According to ML-r2SCAN, Al$_{3}$GaSr$_{4}$ (space group Pmm2) has a lowest of the three principal unscreened plasma energies of 1.80 eV.
At the ML-r2SCAN level, CoNbTi (space group Cmcm) shows an absorptance averaged over the solar spectrum in the opaque limit of 39.5 %.
At the ML-r2SCAN level, MgPd6Ga4 (space group P-6m2) shows a cell volume per atom of 15.4 Å³/atom.
According to ML-r2SCAN, La$_{3}$O$_{4}$Si$_{2}$ (space group C2/m) has a universal elastic anisotropy (A$_{U}$) of 0.46.
At the ML-r2SCAN+rVV10 shifted to the HSE06 gap level, Al5As3S3 (space group I212121) shows an estimated energy difference ΔE (absorption onset minus band gap) of 0.925 eV.
At the ML-r2SCAN and HSE06 level, BaCuO$_{4}$ (space group P$\bar{1}$) shows a lattice contribution to the static dielectric constant of 5.0.
According to ML-r2SCAN+rVV10, Ca$_{2}$Cs$_{3}$Cl$_{7}$ (space group I4/mmm) has a density of states effective mass for electrons of 0.49 m_0.
According to ML-r2SCAN, In$_{2}$PdMg$_{8}$ (space group I4/mmm) has an ε$_{2}$ at 3 eV excluding the intraband (Drude) term of 6.96.
At the ML-r2SCAN level, Bi$_{3}$LaS$_{6}$ (space group P2$_{1}$/m) shows an estimated direct-gap volume deformation potential a$_{V}$ of -0.62 eV.
At the ML-r2SCAN+rVV10 level, amorphous Si97Sr3 oxynitride with 70% N (remark: a learned potential made the glass) shows an avg. bond length of 1.772 Å.
According to ML-r2SCAN+rVV10 shifted to the HSE06 gap, C$_{5}$H$_{8}$N$_{2}$Se$_{3}$ (space group P2$_{1}$) has a direct absorption edge (α = 1 μm⁻¹) of 2.59 eV.
According to ML-r2SCAN, Ir$_{5}$Ti$_{4}$Hf (space group P4/mmm) has an ε$_{2}$ at 0.5 eV excluding the intraband (Drude) term of 55.